Crystal & Space group & Case & Theory & Remark & Acceptor ionization energy (0/-1) [eV] \\
\hline
CMgN$_2$ & R-3m, #166 & $\mathrm{Li_{Mg}}$ & ML-r2SCAN with HSE06 band edges & further charges may be stable & 0.82 \\